# Values estimated by a neural network for materials that may not exist (not calculations)

We ran ML-HSE06 on MgTa2C3 [C2/m] and found that its predicted band gap is 0.00 eV.
We ran ML-r2SCAN with HSE06 band edges on Dy_Ca in CaAl2O7B2 [R-3c] (remark: further charges may be stable; 4f levels left out) and found that its (+1/0) defect level above the top of the valence band is 5.85 eV.